Machine-learning estimates for possibly hypothetical materials (not first-principles results).

We ran ML-HSE06 on trigonal Ag3RuO4 in P-3m1 and found that its predicted band gap Eg is 1.39 eV.

We ran ML-r2SCAN+rVV10 on amorphous Y70B30 at 2.338 g/cm³ (remark: a learned potential made the glass) and found that its modulus of elasticity in tension is 60 GPa.

When triclinic AgHfF6 in P-1 (at 300 K) is calculated with ML-r²SCAN, the isotopically pure κph is 1.61 W/m·K.

We ran ML-r2SCAN+rVV10 on bilayer FeAsS4 (remark: this method failed a lab check) and found that its interfacial work of separation is 0.254 J/m².

When the Pd_Mn–Mn_Pd double antisite in tetragonal CrMn2Pd in I4/mmm (charge: 0) is calculated with ML-r²SCAN, the total energy change on exchanging the positions of two nearby atoms is 0.35 eV.

When amorphous Ge33Sb19Te48 is calculated with ML-r2SCAN+rVV10 (remark: a learned potential made the glass), the mass per unit volume is 5.67 g/cm^3.

We ran ML-r²SCAN on triclinic ThScAu2InSn in P-1 and found that its heat of formation is -0.73 eV/atom.

When the (201) surface plane of monoclinic LaRhWO6 in C2/m (from the bulk band edges) is calculated with ML-r2SCAN+U, the ionization energy is 5.65 eV.

We ran ML-r²SCAN on amorphous Hf57La43 oxynitride with 44% N (remark: a learned potential made the glass) and found that its static k value is 24.8.

We ran ML-r2SCAN+rVV10 with HSE06 band edges on Im-3m W(110) on I4/mmm Ba2ZnN2(101) (remark: this method failed a lab check) and found that its Schottky barrier to the conduction band is 0.69 eV.

When triclinic La4MgZn3Si11 in P1 is calculated with ML-r²SCAN, the ρ(300 K) is 46.4 μΩ·cm.

When BaAu5Al2 in Immm is calculated with ML-r²SCAN, the heat of formation is -0.52 eV/atom.